Estimated by a model fitted to DFT

1. rhombohedral LaAlO3, N on the O site paired with W on the La site: ML-estimated HSE06 (remark: shallow levels aren't counted) transition level above valence band (+6/+4) 0.89 eV
2. 4H-SiC, interstitial Ni atoms carrying total charge +2: ML-r2SCAN migration energy 2.18 eV
3. BAs, +1 state of diffusing Zr interstitials, zinc-blende: ML-r2SCAN migration barrier 3.01 eV
4. wurtzite AlN, carbon at an aluminum site paired with a Sb_Al substitution: ML-predicted HSE06 neutral-state association energy 1.88 eV
5. crystalline InGaZnO4, with Ga and Zn ordered in rows, B_Zn-Be_Ga complex: ML-predicted HSE06 (remark: shallow levels aren't counted) +1/0 transition level relative to the CBM (downward) 2.42 eV
6. zinc-blende ZnSe, F substituting for Se immediately neighbouring the Sn_Zn substitutional defect: estimated HSE06 (remark: shallow levels aren't counted) thermodynamic +1/-1 level above the valence band 2.17 eV
7. fluorite CeO2, substitutional Lu on the Ce site and substitutional Y on the Ce site on neighbouring sites: surrogate HSE06 complex binding energy, Lu_Ce(0) + Y_Ce(0) → Lu_Ce–Y_Ce(0) 0.81 eV
8. alpha-quartz SiO2, nearest-neighbor pair of a hydrogen interstitial and a gallium atom occupying a silicon site: ML-estimated HSE06 (remark: shallow levels aren't counted) ε(0/-2) − E_V 6.44 eV